Rough figures, taken from calculations and perturbed at random

{"compound": "wurtzite GaN", "system": "complex of Cd replacing a Ga atom and an extra, interstitial Ga atom", "method": "approximate HSE06", "Fermi-level-dependent binding energy at the valence band's top [eV]": 1.88}
{"compound": "β-Si3N4", "system": "B_Si-Si_N complex", "method": "approximate HSE06", "remark": "B_Si–Si_N can rearrange into a lower defect", "stabilization energy of the pair in B_Si(0) + Si_N(+2) → B_Si–Si_N(+2) [eV]": 3.63}
{"compound": "SiGe, ordered as zinc blende (the real alloy is random)", "system": "V_Si-H_i complex", "method": "approximate HSE06", "neutral binding energy [eV]": 2}
{"compound": "2H-WSe2", "system": "Mo on W's site next to a vacancy of W", "method": "approximate HSE06", "energy gain upon Mo_W(0) + v_W(-3) → Mo_W–v_W(-3) [eV]": 0.52}
{"compound": "monoclinic HfO2", "space_group": "P21/c", "system": "Ta-on-Hf substitution as a nearest neighbour of a single N atom replacing O", "method": "approximate HSE06", "binding energy for N_O(-1) + Ta_Hf(+1) → N_O–Ta_Hf(0) [eV]": 0.42}
{"compound": "diamond cubic Si", "space_group": "Fd-3m", "system": "Sn_Si-Cl_i pair", "method": "approximate HSE06", "binding energy (positive if they attract) (Sn_Si(0) + Cl_i(0) → Sn_Si–Cl_i(0)) [eV]": -0.64}
{"compound": "alpha-Al2O3", "system": "Mg_Al-V_Al complex", "method": "approximate HSE06", "remark": "Mg_Al–v_Al can rearrange into a lower defect; v_Al can rearrange into a lower defect", "complex binding energy for total charge -1 [eV]": 0.42}
{"compound": "sinoite (Si2N2O)", "system": "B_Si-V_O complex", "method": "approximate HSE06", "binding energy (positive if they attract) (Fermi level at the conduction band's bottom) [eV]": -0.93}
{"compound": "3C-SiC", "system": "carbon in place of one silicon atom next to a H_i interstitial", "method": "approximate HSE06", "equilibrium binding energy at mid-gap [eV]": 1.29}
{"compound": "anatase (TiO2)", "system": "nearest-neighbour pair of one Y atom in place of a host Ti atom and a single Al atom replacing Ti", "method": "approximate HSE06", "binding energy (positive if they attract) (between neutral defects) [eV]": 0.49}
{"compound": "cubic BAs", "system": "As atom occupying a B site paired with Si on the B site", "method": "approximate HSE06", "charge-neutral pair binding energy [eV]": -0.09}
{"compound": "Hf0.5Zr0.5O2 in hafnia's polar orthorhombic form, with Hf and Zr in alternate (001) planes", "system": "N on O's site next to Ta on Hf's site", "method": "approximate HSE06", "defect-pair binding energy for N_O(+3) + Ta_Hf(+1) → N_O–Ta_Hf(+4) [eV]": -0.26}
{"compound": "InGaZnO4", "space_group": "P2/m", "system": "F substituting for O paired with a F_i interstitial, an ordered alloy", "method": "approximate HSE06", "remark": "F_i can rearrange into a lower defect", "binding energy of the complex formed via F_O(+1) + F_i(-1) → F_O–F_i(0) [eV]": 0.95}
{"compound": "HfSiO4", "space_group": "I41/amd", "system": "complex of substitutional boron on the silicon sublattice and fluorine replacing an oxygen atom", "method": "approximate HSE06", "association energy for B_Si(-1) + F_O(+1) → B_Si–F_O(0) [eV]": 1.57}
{"compound": "α-quartz SiO2", "space_group": "P3221", "system": "complex of a zirconium atom occupying a silicon site and a copper atom at an interstitial site", "method": "approximate HSE06", "binding energy of the +1 complex [eV]": 0.85}
{"compound": "monoclinic ZrO2", "space_group": "P21/c", "system": "Hf_Zr-V_Zr complex", "method": "approximate HSE06", "remark": "Hf_Zr–v_Zr can rearrange into a lower defect; v_Zr can rearrange into a lower defect", "pair binding energy at total charge -4 [eV]": -0.3}
{"compound": "ZnTe", "space_group": "F-43m", "system": "V_Zn-V_Zn complex", "method": "approximate HSE06", "remark": "v_Zn–v_Zn can rearrange into a lower defect", "fixed-charge binding energy (q = -3) [eV]": -0.06}
{"compound": "CuAu-type InGaAs2", "system": "one Zn atom in place of a host Ga atom directly beside the C-on-As substitution, an ordered alloy", "method": "approximate HSE06", "binding energy (positive if they attract) (C_As(-1) + Zn_Ga(-1) → C_As–Zn_Ga(-2)) [eV]": -0.89}
{"compound": "zinc-blende GaAs", "system": "Si_Ga substitution beside C at an As site", "method": "approximate HSE06", "binding energy (positive if they attract) (between neutral defects) [eV]": 1.68}
{"compound": "wurtzite AlN", "system": "substitutional Li on the Al site and a single Zn atom replacing Al side by side", "method": "approximate HSE06", "binding energy for E_F pinned at the conduction band's bottom [eV]": -1.22}
{"compound": "hexagonal La2O3", "system": "Hf on the La site next to substitutional Zr on the La sublattice", "method": "approximate HSE06", "energy gain upon Hf_La(-1) + Zr_La(-1) → Hf_La–Zr_La(-2) [eV]": 0.51}
{"compound": "wurtzite ZnO", "system": "1NN complex of Cl on the O sublattice with Sn occupying one Zn site", "method": "approximate HSE06", "charge-conserving binding energy for Cl_O(+1) + Sn_Zn(+2) → Cl_O–Sn_Zn(+3) [eV]": -1.4}
{"compound": "bulk 2H-MoS2", "system": "Mo vacancy immediately neighbouring the Ti-on-Mo substitution", "method": "approximate HSE06", "fixed-charge binding energy for Ti_Mo(-1) + v_Mo(-1) → Ti_Mo–v_Mo(-2) [eV]": 0.6}
{"compound": "diamond", "system": "C at an interstitial site directly beside an interstitial H atom", "method": "approximate HSE06", "reaction energy gain for C_i(0) + H_i(0) → C_i–H_i(0) [eV]": 3.96}
{"compound": "bixbyite Y2O3", "system": "nearest-neighbor pair of interstitial hydrogen and fluorine replacing an oxygen atom", "method": "approximate HSE06", "complex binding energy, F_O(+1) + H_i(-1) → F_O–H_i(0) [eV]": 0.12}
{"compound": "monoclinic Ga2O3", "system": "F occupying one O site and Li on the Ga sublattice on neighbouring sites", "method": "approximate HSE06", "Fermi-level-dependent binding energy at the conduction band's bottom [eV]": 1.76}